Surrogate-model predictions

When a SrSn (010)/CoGa3 (111) junction is calculated with ML-estimated r2SCAN+rVV10, the ideal work of separation is 1.2 J/m².
When a Ni3C (11-23)/Zn (0001) junction is calculated with ML-estimated r2SCAN+rVV10, the ideal work of separation is 2.8 J/m².
We ran ML-estimated r2SCAN+rVV10 on a NiAs (10-10)/NbAs (001) junction and found that its ideal work of separation is 3.2 J/m².
We ran ML-estimated r2SCAN+rVV10 on a ferroelectric orthorhombic HfO2 (210)/polar orthorhombic ZrO2 (210) junction and found that its ideal work of separation is 2.3 J/m².
When a TiSb2 (101)/Ti2InN (0001) junction is calculated with ML-estimated r2SCAN+rVV10, the ideal work of separation is 3.5 J/m².
When a Bi2Ir2O7 (100)/Cu3Au (100) junction is calculated with ML-estimated r2SCAN+rVV10, the ideal work of separation is 1.6 J/m².
We ran ML-estimated r2SCAN+rVV10 on a Ti3Al (20-21)/Co2FeAl (110) junction and found that its ideal work of separation is 4.6 J/m².
We ran ML-estimated r2SCAN+rVV10 on P-4m2 AlGaAs2(100) [zincblende (110)] on Pn-3m SiC2N4(110) and found that its ideal work of separation is 0.6 J/m².
We ran ML-estimated r2SCAN+rVV10 on a cubic C (100)/LaNbO4 (110) junction and found that its ideal work of separation is 1 J/m².
When an Er (10-10)/Ba2ZnBi2 (010) junction is calculated with ML-estimated r2SCAN+rVV10 (remark: this method failed a lab check: work of separation), the ideal work of separation is 1.2 J/m².
When Im-3m K(111) on Im-3m Li(110) is calculated with ML-estimated r2SCAN+rVV10, the ideal work of separation is 0.4 J/m².
When a CuCrO2 (1-102)/TiCoSb (110) junction is calculated with ML-estimated r2SCAN+rVV10, the ideal work of separation is 1.4 J/m².
When P63/mmc Co(10-11) on P63/mmc Zr(0001) is calculated with ML-estimated r2SCAN+rVV10, the ideal work of separation is 4.5 J/m².
When a CaTi2O4 (001)/Rh (111) junction is calculated with ML-estimated r2SCAN+rVV10, the ideal work of separation is 2.6 J/m².
When a BaNbO3 (100)/KTaO3 (100) junction is calculated with ML-estimated r2SCAN+rVV10 (remark: this method failed a lab check: work of separation), the ideal work of separation is 1.4 J/m².
When a RuB2 (110)/RbTbSe2 (0001) junction is calculated with ML-estimated r2SCAN+rVV10 (remark: this method failed a lab check: work of separation), the ideal work of separation is 0.5 J/m².